ML estimates for materials that may not exist (not simulated directly):

| Crystal | Symmetry | Theory | Spectral reflectance R(λ) at 633 nm [%] |
|---|---|---|---|
| rhombohedral ZrHf5C6 | R32, No. 155 | ML-r2SCAN | 46.1 |